Surrogate-model predictions for known or invented materials (not first-principles results):

brownmillerite-type Co2Sr2O5 (space group Ima2), T = 300 K by ML-r2SCAN+U => tunnelling percent of conductivity 28.2
MnBa3Ge2O9 (space group P-1), T = 300 K by ML-r2SCAN+U => tunnelling percent of conductivity 15.7
Al5AgSe8 (space group P-42m), T = 300 K by ML-r2SCAN+rVV10 => tunnelling percent of conductivity 4.5
lead sesquioxide (space group P21/c), T = 300 K by ML-r2SCAN => tunnelling percent of conductivity 20.3
MnSc2TeO6 (space group R3), at 300 K by ML-r2SCAN+U => tunnelling percent of conductivity 9.3
NbRhCd2O6 (space group Fm-3m), T = 300 K by ML-r2SCAN => tunnelling percent of conductivity 12.3
SnCa2O3 (space group Immm), T = 300 K by ML-r2SCAN => tunnelling percent of conductivity 5.4
MoCa3N4 (space group Pmn21), T = 300 K by ML-r2SCAN => tunnelling percent of conductivity 3.1
Ba2Ra2CrWO10 (space group P1), at 300 K by ML-r2SCAN => tunnelling percent of conductivity 25.5
LaBi2O4Cl (space group P321), at 300 K by ML-r2SCAN => tunnelling percent of conductivity 10.5
rhabdophane-type lanthanum orthophosphate, T = 300 K by ML-r2SCAN => tunnelling percent of conductivity 6.5
Ba4ScAl2InO10 (space group P21), at 300 K by ML-r2SCAN => tunnelling percent of conductivity 27.6
CuCrC2O7 (space group P-1), T = 300 K by ML-r2SCAN => tunnelling percent of conductivity 3.9
Li3SbSe4 (space group P-43m), T = 300 K by ML-r2SCAN => tunnelling percent of conductivity 5.3
MnNa8Sb4 (space group P321), T = 300 K by ML-r2SCAN+rVV10 => tunnelling percent of conductivity 23.5
ErNbBi2O7 (space group P-4m2), at 300 K by ML-r2SCAN => tunnelling percent of conductivity 38.4
AuAlO2 (space group P63/mmc), at 300 K by ML-r2SCAN => tunnelling percent of conductivity 0.5
ZnLi2Se2 (space group Immm), T = 300 K by ML-r2SCAN+U => tunnelling percent of conductivity 3.1
CaSb2Te4 (space group R-3m), T = 300 K by ML-r2SCAN+rVV10 => tunnelling percent of conductivity 7.0
SnRb2S3 (space group C2/m), T = 300 K by ML-r2SCAN+rVV10 => tunnelling percent of conductivity 23.0
Rb3SiH7 (space group P4/mbm), T = 300 K by ML-r2SCAN => tunnelling percent of conductivity 16.6
MnInAlS4 (space group Imma), at 300 K by ML-r2SCAN => tunnelling percent of conductivity 5.4
ordered Sr1.5Ca0.5MgAs2 (space group C2), T = 300 K by ML-r2SCAN+rVV10 => tunnelling percent of conductivity 8.3
TiMgLu2O6 (space group R3), T = 300 K by ML-r2SCAN => tunnelling percent of conductivity 4.9
Ga2Ba3Se6 (space group C2/c), T = 300 K by ML-r2SCAN+rVV10 => tunnelling percent of conductivity 23.8
SnIn2Te4 (space group P-42m), T = 300 K by ML-r2SCAN+rVV10 => tunnelling percent of conductivity 7.6
wurtz-stannite SnCdAg2S4, T = 300 K by ML-r2SCAN => tunnelling percent of conductivity 17.9
Au2CuBr2Cl6 (space group P21/c), T = 300 K by ML-r2SCAN => tunnelling percent of conductivity 15.7
Mg3MnS4 (space group Pmn21), at 300 K by ML-r2SCAN+rVV10 => tunnelling percent of conductivity 1.2
InZnYTe3 (space group Pc), T = 300 K by ML-r2SCAN+rVV10 => tunnelling percent of conductivity 20.2
InAsS3 (space group Cmc21), T = 300 K by ML-r2SCAN => tunnelling percent of conductivity 10.3
YRhO3 (space group Pnma), at 300 K by ML-r2SCAN => tunnelling percent of conductivity 7.5